Machine-learning estimates for real and hypothetical materials (not calculations)

ML-r2SCAN gives SnGeB4P6 (Pn-3m, no. 224) a K0 of 114 GPa.